Machine-learning estimates, not calculations

Cu2O (Pn-3m), Fe migration by the interstitial mechanism, cuprite, charge +2 by ML-predicted hybrid DFT (HSE06) → migration barrier 0.4 eV
molybdenum sulfide MoS2 (P63/mmc, #194), vanadium hopping between interstitial positions, bulk 2H, charge state +1 by ML-predicted DFT (r2SCAN) → migration barrier 1.18 eV
GeO2 (P42/mnm), As migration by the interstitial mechanism, rutile, charge +5 by surrogate DFT (r2SCAN) → migration barrier 1.34 eV
scandium oxide Sc2O3 (Ia-3, #206), Pt hopping between interstitial positions, bixbyite, charge state +4 by ML-DFT (r2SCAN) → migration barrier 2.25 eV
YF3 (Pnma), Br migration by the interstitial mechanism, orthorhombic, charge -1 by ML-estimated hybrid DFT (HSE06) → migration barrier 0.75 eV
Al2O3 (C2/m), Hf migration by the interstitial mechanism, θ-phase, charge 0 by surrogate DFT (r2SCAN) → migration barrier 0.74 eV
zinc selenide ZnSe (F-43m, #216), migration of the Be_Zn–V_Zn pair, zinc-blende, charge state -2 by ML-hybrid DFT (HSE06) → migration barrier 1.49 eV
titanium silicide TiSi2 (Fddd, #70), migration of the Te_Si–V_Si pair, C54 by ML-DFT (r2SCAN) → migration barrier 1.2 eV
HfO2 (P21/c), vanadium migration by the interstitial mechanism, monoclinic, charge +5 by surrogate hybrid DFT (HSE06) → migration barrier 2.22 eV
gallium nitride GaN (P63mc, #186), migration of the As_N–V_N pair, wurtzite, charge state -1 by surrogate DFT (r2SCAN) → migration barrier 4.35 eV
Ga2O3 (C2/m), N migration by the vacancy mechanism, β-phase, on O's site, paired with a vacancy of O, charge +3 by estimated hybrid DFT (HSE06) → migration barrier 2.14 eV
zinc telluride ZnTe (F-43m, #216), Ge hopping between interstitial positions, zinc-blende, charge state 0 by surrogate DFT (r2SCAN) → migration barrier 0.47 eV